# Predictions of a model fitted to DFT for materials that may not exist (not calculations)

[ML-r2SCAN with HSE06 band edges] CdCu₂GeS₄ in No. 31, Cr at the Cu position (Cr(Cu)), defect formation energy minimized over growth conditions (remark: further charges may be stable): formation energy with Fermi level at valence band top (charge 0) = 1.80 eV
[ML-r2SCAN with HSE06 band edges] Ca2Zr7O16 in R-3, Zr vacancy, in the growth that favours it most (remark: further charges may be stable): formation energy with Fermi level at valence band top (charge 0) = 5.89 eV
[ML-r2SCAN with HSE06 band edges] RhSbTe in No. 198, Te vacancy (V(Te)), defect formation energy minimized over growth conditions (remark: further charges may be stable): formation energy with Fermi level at valence band top (charge 0) = 2.66 eV
[ML-r2SCAN with HSE06 band edges] Cs3Bi(PO4)2 in Ima2, P on Cs's site, in the growth that favours it most (remark: further charges may be stable): formation energy with Fermi level at valence band top (charge 0) = 4.00 eV
[ML-r2SCAN with HSE06 band edges] BiCa₂O₆V in No. 36, Ti at the Bi position (Ti(Bi)), defect formation energy minimized over growth conditions (remark: further charges may be stable): formation energy with Fermi level at valence band top (charge 0) = 1.72 eV
[ML-r2SCAN with HSE06 band edges] Al₂CS in No. 115, H interstitial defect (Hᵢ), defect formation energy minimized over growth conditions (remark: further charges may be stable): formation energy with Fermi level at valence band top (charge 0) = 0.94 eV
[ML-r2SCAN with HSE06 band edges] InS₆Sc₃ in No. 146, Sn at the In position (Sn(In)), defect formation energy minimized over growth conditions (remark: further charges may be stable): formation energy with Fermi level at valence band top (charge 0) = 0.44 eV
[ML-r2SCAN with HSE06 band edges] Li₁₀S₁₃Te₄ in No. 8, C at the Te position (C(Te)), defect formation energy minimized over growth conditions (remark: further charges may be stable): formation energy with Fermi level at valence band top (charge 0) = 2.65 eV
[ML-r2SCAN with HSE06 band edges] BGaS₄Tl₂ in No. 82, Tl vacancy (V(Tl)), defect formation energy minimized over growth conditions (remark: further charges may be stable): formation energy with Fermi level at valence band top (charge 0) = 0.87 eV
[ML-r2SCAN with HSE06 band edges] GaAl3N4 in Cm, interstitial H, in the growth that favours it most (remark: further charges may be stable): formation energy with Fermi level at valence band top (charge 0) = 3.70 eV
[ML-r2SCAN+rVV10 with HSE06 band edges] AsAt₂CdO₃Si in No. 8, O vacancy (V(O)), defect formation energy minimized over growth conditions (remark: further charges may be stable): formation energy with Fermi level at valence band top (charge 0) = 1.47 eV
[ML-r2SCAN with HSE06 band edges] BaLa₂O₅Pt in No. 127, In at the Pt position (In(Pt)), defect formation energy minimized over growth conditions (remark: further charges may be stable): formation energy with Fermi level at valence band top (charge 0) = 2.63 eV
[ML-r2SCAN+rVV10 with HSE06 band edges] Zr2SeS3 in C2/m, Nb on Zr's site, in the growth that favours it most (remark: further charges may be stable): formation energy with Fermi level at valence band top (charge 0) = 0.72 eV
[ML-r2SCAN with HSE06 band edges] AsN₃Sr₂ in No. 15, Sr on the As site (Sr(As)), defect formation energy minimized over growth conditions (remark: further charges may be stable): formation energy with Fermi level at valence band top (charge 0) = 4.13 eV
[ML-r2SCAN with HSE06 band edges] Ba₂O₇V₂ in No. 12, O self-interstitial (Oᵢ), defect formation energy minimized over growth conditions (remark: further charges may be stable): formation energy with Fermi level at valence band top (charge 0) = 1.89 eV
[ML-r2SCAN with HSE06 band edges] Al8As7P in F-43m, P on As's site, in the growth that favours it most (remark: further charges may be stable): formation energy with Fermi level at valence band top (charge 0) = 0.07 eV
[ML-r2SCAN with HSE06 band edges] Si in No. 227, substitutional Sb dopant (Sb(Si)), defect formation energy minimized over growth conditions (remark: further charges may be stable): formation energy with Fermi level at valence band top (charge 0) = 1.21 eV
[ML-r2SCAN with HSE06 band edges] Ge3As2Te6 in R-3m, interstitial As, in the growth that favours it most (remark: further charges may be stable): formation energy with Fermi level at valence band top (charge 0) = 1.53 eV
[ML-r2SCAN+rVV10 with HSE06 band edges] Ga₄Sb₄SeZn in No. 160, Se vacancy (V(Se)), defect formation energy minimized over growth conditions (remark: further charges may be stable): formation energy with Fermi level at valence band top (charge 0) = 1.81 eV
[ML-r2SCAN with HSE06 band edges] Ge₃Na₂P₃ in No. 12, As at the P position (As(P)), defect formation energy minimized over growth conditions (remark: further charges may be stable): formation energy with Fermi level at valence band top (charge 0) = -0.02 eV
[ML-r2SCAN+rVV10 with HSE06 band edges] Cu2CdGeTe3S in Cm, Pm on Cd's site, in the growth that favours it most (remark: further charges may be stable): formation energy with Fermi level at valence band top (charge 0) = 2.23 eV
[ML-r2SCAN+rVV10 with HSE06 band edges] Ba₂BiMgSb in No. 36, C at the Bi position (C(Bi)), defect formation energy minimized over growth conditions (remark: further charges may be stable): formation energy with Fermi level at valence band top (charge 0) = 3.00 eV
[ML-r2SCAN with HSE06 band edges] ThHfN2Se in P21/m, interstitial N, in the growth that favours it most (remark: further charges may be stable): formation energy with Fermi level at valence band top (charge 0) = 3.77 eV
[ML-r2SCAN+rVV10 with HSE06 band edges] P₃SbSe₆ in No. 11, Sn at the Sb position (Sn(Sb)), defect formation energy minimized over growth conditions (remark: further charges may be stable): formation energy with Fermi level at valence band top (charge 0) = 0.62 eV